ZrBe (space group Fm-3m), (100) surface | ML-r²SCAN | r²SCAN ΔE_ads(S) -3.84 eV
Na4Hg3S5 (space group Pnma), (201) surface | ML-r²SCAN | surface energy per unit area 0.30 J/m2
glassy Al0.67Ti0.19Si0.14O1.665 | ML-r2SCAN+rVV10 (remark: a learned potential made the glass) | Young's modulus E 137 GPa
Sn5Ga3 (space group Pbam), paired Ga-on-Sn and Sn-on-Ga antisites, charge: 0 | ML-r²SCAN | energy cost of swapping two nearby atoms 0.08 eV